# Machine-learning estimates for materials that may not exist

| Compound | Functional | Remark | Conduction band offset of In0.625Ga0.375As0.5Sb0.5 with respect to In0.0625Al0.5Ga0.4375Sb [eV] |
|---|---|---|---|
| In0.0625Al0.5Ga0.4375Sb/In0.625Ga0.375As0.5Sb0.5, strained to InAs0.8125Sb0.1875 (001) | ML-HSE06 with spin–orbit coupling | this method failed a lab check | -0.99 |